Machine-learning estimates, not calculations

According to ML-estimated r2SCAN+rVV10, Zr₂Se(100) covered by dysprosium dihydride (110) has an interfacial work of separation of 1.3 J m-2.
According to ML-estimated r2SCAN+rVV10, β-Co(111) covered by hexagonal niobium nitride (101̄0) has an interfacial work of separation of 3.3 J m-2.
According to ML-estimated r2SCAN+rVV10, tungsten disulfide (0001) covered by ZrRu(100) (remark: this method failed a lab check: work of separation) has an interfacial work of separation of 1.9 J m-2.
At the ML-estimated r2SCAN+rVV10 level, A15 tungsten(111) covered by palladium ditelluride (0001) shows an interfacial work of separation of 3.4 J m-2.
According to ML-estimated r2SCAN+rVV10, copper(111) covered by LiTl(111) has an interfacial work of separation of 1.8 J m-2.
According to ML-estimated r2SCAN+rVV10, lanthanum oxychloride (001) covered by tungsten disilicide (001) (remark: this method failed a lab check: work of separation) has an interfacial work of separation of 0.3 J m-2.
At the ML-estimated r2SCAN+rVV10 level, magnesium iodide (0001) covered by lithium(111) (remark: this method failed a lab check: work of separation) shows an interfacial work of separation of 0.2 J m-2.
At the ML-estimated r2SCAN+rVV10 level, hafnium disulfide (0001) covered by lead(II) oxide (100) shows an interfacial work of separation of 0.3 J m-2.